Estimated by a model fitted to DFT

cubic TiC(100)/orthorhombic Nb3B4(001) interface | ML-estimated r2SCAN+rVV10 | work of separation 3.5 J/m^2
Pm-3m Ti3InN(100) on Fm-3m MgSe(100) | ML-estimated r2SCAN+rVV10 (remark: this method failed a lab check: work of separation) | work of separation 1.12 J/m^2
I4/mcm Hf2Si(211) on Fm-3m LaBi(100) | ML-estimated r2SCAN+rVV10 | work of separation 1.78 J/m^2
Im-3m W(111) on Fm-3m YB12(111) | ML-estimated r2SCAN+rVV10 | work of separation 5.34 J/m^2
orthorhombic Nb3B4(001)/hexagonal Tm(0001) interface | ML-estimated r2SCAN+rVV10 | work of separation 3.64 J/m^2
orthorhombic PdSe2(001)/orthorhombic SrSnO3(010) interface | ML-estimated r2SCAN+rVV10 | work of separation 0.64 J/m^2
cubic LaPt2(100)/oP10-CrB4(101) interface | ML-estimated r2SCAN+rVV10 | work of separation 3.09 J/m^2
CuZn(110) on BeAl2O4(100) (olivine structure) | ML-estimated r2SCAN+rVV10 (remark: this method failed a lab check: a work of adhesion's change between two substrates) | work of separation 1.31 J/m^2
ε-Cu15Si4(110)/cubic Rb2PtCl6(110) interface | ML-estimated r2SCAN+rVV10 (remark: this method failed a lab check: work of separation) | work of separation 0.82 J/m^2
hexagonal PdTe(0001)/C40 TaGe2(10-11) interface | ML-estimated r2SCAN+rVV10 | work of separation 2.36 J/m^2
cubic NdSe(100)/marcasite-type OsSb2(110) interface | ML-estimated r2SCAN+rVV10 (remark: this method failed a lab check: work of separation) | work of separation 1.29 J/m^2
orthorhombic HfSi(110)/fcc Cu(110) interface | ML-estimated r2SCAN+rVV10 | work of separation 3.21 J/m^2
rhombohedral Bi4Se3(0001)/antifluorite Li2O(111) interface | ML-estimated r2SCAN+rVV10 (remark: this method failed a lab check: work of separation) | work of separation 0.27 J/m^2
D88 Ti5Si3(10-10)/B2 TbMg(110) interface | ML-estimated r2SCAN+rVV10 | work of separation 2.68 J/m^2
cubic FeNi3(110)/cubic BaNbO3(100) interface | ML-estimated r2SCAN+rVV10 | work of separation 2.74 J/m^2
orthorhombic Ag2BaSnS4(001)/tetragonal Ba2OTe(001) interface | ML-estimated r2SCAN+rVV10 | work of separation 0.45 J/m^2
tetragonal AlInP2(100) [zincblende (110)]/cubic PbTe(110) interface | ML-estimated r2SCAN+rVV10 | work of separation 0.48 J/m^2
P-4m2 InGaAs2(100) [zincblende (110)] on Fd-3m ZnGa2O4(110) | ML-estimated r2SCAN+rVV10 | work of separation 1.18 J/m^2
cubic TbHg(111)/cubic Mg2Ge(110) interface | ML-estimated r2SCAN+rVV10 (remark: this method failed a lab check: work of separation) | work of separation 1.75 J/m^2
tetragonal NbTe4(111)/β-Ta2N(0001) interface | ML-estimated r2SCAN+rVV10 | work of separation 3 J/m^2
Im-3m Na(111) on P63/mmc Ru(0001) | ML-estimated r2SCAN+rVV10 | work of separation 1.6 J/m^2
tetragonal Hf3Ge2(110)/fluorite-type PtIn2(110) interface | ML-estimated r2SCAN+rVV10 | work of separation 2.83 J/m^2
Fm-3m Co2MnGa(110) on Pnma NdGaO3(001) | ML-estimated r2SCAN+rVV10 (remark: this method failed a lab check: work of separation) | work of separation 1.98 J/m^2
tetragonal ZrAl3(001)/orthorhombic SrSnO3(001) interface | ML-estimated r2SCAN+rVV10 (remark: this method failed a lab check: work of separation) | work of separation 2.82 J/m^2
cubic SrO(100)/cubic LiI(110) interface | ML-estimated r2SCAN+rVV10 | work of separation 0.43 J/m^2
Ca(001) on CaO(001) (rock salt structure) | ML-estimated r2SCAN+rVV10 (remark: this method failed a lab check: a work of adhesion's change between two substrates) | work of separation 0.53 J/m^2
Pt(001) on top of HfSiO4(101) | ML-estimated r2SCAN+rVV10 (remark: this method failed a lab check: a work of adhesion's change between two substrates) | work of separation 1.49 J/m^2
Pm-3m HoHg(110) on P-62m TaN(10-10) | ML-estimated r2SCAN+rVV10 | work of separation 3.64 J/m^2
rhombohedral Ge4As2Te7(0001)/rock-salt TbN(100) interface | ML-estimated r2SCAN+rVV10 | work of separation 0.52 J/m^2
Chevrel-phase Mo3Te4(10-11)/tetragonal Fe2B(001) interface | ML-estimated r2SCAN+rVV10 | work of separation 1.86 J/m^2
marcasite-type CuSe2(001)/cubic LiBr(100) interface | ML-estimated r2SCAN+rVV10 (remark: this method failed a lab check: work of separation) | work of separation 0.29 J/m^2
Y(0001) on top of SnO(001) | ML-estimated r2SCAN+rVV10 (remark: this method failed a lab check: a work of adhesion's change between two substrates) | work of separation 1.08 J/m^2